Machine-learning estimates, not calculations

compound; theory; remark; interfacial work of separation [J/m2]
hexagonal AlTi4N3(0001) deposited on tetragonal GeO2(101); ML-r²SCAN+rVV10; this method failed a lab check: work of separation; 5.95